Estimates, from a fitted model

Columns: ML-estimated Debye temperature Θ_D [K]; ML-estimated thermal conductivity [W/(m K)]; ML-estimated atomic volume Ω [Å³ per atom]
RbSTe: 151, 0.77, 34.5
cobalt diboride: 801, 40.4, 7.46
Sm2Ga9NiSb2: 259, 17.4, 20.1
Ge₀.₀₅Sn₀.₉₅As₁.₄Se₀.₅ (P4/nmm): 222, 3.03, 24.6
Ag₉Mn₃Nd₂P₇: 250, 1.32, 17.89
PrCoTe4Sn2: 189, 0.66, 28.2
Co₃GeN: 365, 8.4, 10.55
As₂Os₂Sr (I4/mmm): 230, 11.2, 19.59
CaFe₂O₈Si₂: 558, 4.00, 11.95
AsCaCuHS₅: 271, 1.14, 20.0
NiP₂Pd₂ (I4/mmm): 291, 25.1, 13.39
TeSnNi2 (Fm-3m): 238, 29.3, 17.34
AlOSr: 379, 10.4, 19.52
Ni₄Sb₉.₃₂Sn₂.₆₈: 238, 18.1, 22.7
Ba0.92Ni4As5.97Sn6.03: 284, 13.6, 20.6
As₂MgMn₂O₂Sr₂: 281, 2.56, 18.31
Ir0.9Sb0.84Se0.94S0.06: 303, 6.7, 19.55
Li₁.₃₂Cu₀.₆₈ZnSnS₄ (I4̄): 312, 2.59, 20.7
Rh₀.₆Sr₀.₄Pd₃As: 245, 16.4, 16.00
K₄NO₇P₂Yb: 353, 2.23, 15.85
AgMn₂S₂: 249, 1.44, 19.19
B₂Os₂Ta: 384, 19.7, 11.34
AuLuP₂: 243, 13.6, 18.21
HgS₂: 187, 1.50, 22.1
Cd3Fe2Al18: 403, 20.2, 16.75
Ta₀.₈V₀.₂: 254, 31.3, 17.32
CoPr₄Sb: 182, 0.86, 28.4
CoNaTe₂: 217, 2.91, 24.0
AuZr: 267, 36.9, 19.63
BaRhSi₃: 349, 18.2, 19.31
GeLiP₂: 397, 14.4, 19.62
Ni₆Sb₅Sm₃: 274, 14.7, 18.59